Learned estimates of DFT results for real and hypothetical materials (not first-principles results):

When CsPbAs (R3m, rhombohedral) is calculated with ML-r²SCAN+rVV10, the conduction-band effective mass is 0.34 m_e.
We ran ML-r²SCAN+rVV10 on Cs2Sr5GeBiSbAs4 (P1, triclinic) and found that its conduction-band effective mass is 0.63 m_e.
When Zn2Ti3O8 (P63mc) is calculated with ML-DFT (r2SCAN), the conduction-band effective mass is 2.42 m_e.
When Co2SnCl6 (P-31m) is calculated with ML-r²SCAN+U+rVV10, the conduction-band effective mass is 14.0 m_e.
When CsRbCdCl4 (P21/m, monoclinic) is calculated with ML-r²SCAN+rVV10, the conduction-band effective mass is 0.51 m_e.
We ran ML-r²SCAN+U on Sr2ZnNiO4 (P4332, cubic) and found that its conduction-band effective mass is 0.60 m_e.
We ran ML-r²SCAN+rVV10 on C4H4GeN6S4 (C2/c, monoclinic) and found that its conduction-band effective mass is 3.8 m_e.
We ran ML-HSE06 + spin-orbit coupling on thorium diselenide (Pbcn, orthorhombic) and found that its conduction-band effective mass is 0.73 m_e.
When S8H4F4P2O4 (C2/c, monoclinic) is calculated with ML-r²SCAN+rVV10, the conduction-band effective mass is 3.1 m_e.
We ran ML-DFT (r2SCAN) on Ba4Sc2Ti2O11 (P4/mmm, tetragonal) and found that its conduction-band effective mass is 0.83 m_e.
We ran ML-r²SCAN+U on Mg6Ta2Sb4Te3O24 (C2/c) and found that its conduction-band effective mass is 1.68 m_e.
We ran ML-DFT (r2SCAN) on CsHgInF6 (Imma, orthorhombic) and found that its conduction-band effective mass is 0.60 m_e.
When MgSbSe (P213, cubic) is calculated with ML-DFT (r2SCAN), the conduction-band effective mass is 0.86 m_e.
We ran ML-DFT (r2SCAN) on HgNiCr4S8 (F-43m, cubic) and found that its conduction-band effective mass is 1.88 m_e.
We ran ML-r²SCAN+rVV10 on Rb2Y2HfS6 (C2/m) and found that its conduction-band effective mass is 0.71 m_e.
When Rb2AgVS4 (Fddd, orthorhombic) is calculated with ML-r²SCAN+rVV10, the conduction-band effective mass is 4.7 m_e.